{"formula": "CaNiC (calcium nickel carbide)", "sg": "P4₂/mmc", "case": "(001) facet", "xc": "ML-r²SCAN", "E_surf [J m-2]": 1.3}
{"formula": "P4̄m2 InGaAs₂(112) [zincblende (110)] with a P6₃/mmc AgCoO₂(0001) overlayer", "xc": "ML-r²SCAN+rVV10 with HSE06 band edges", "valence band discontinuity ΔEv (positive if higher in AgCoO₂) [eV]": -0.8}
{"formula": "film of F4̄3m GaN(110) on F4̄3m InP(110)", "xc": "ML-r²SCAN+rVV10", "remark": "this method failed a lab check", "interface separation energy [J m-2]": 1.2}
{"formula": "YCa₂SbO₆", "sg": "P2₁/c", "case": "calcium-on-yttrium antisite, in the growth limit that most favours this defect", "xc": "ML-r²SCAN with HSE06 band edges", "remark": "further charges may be stable", "midgap formation energy [eV]": -0.6}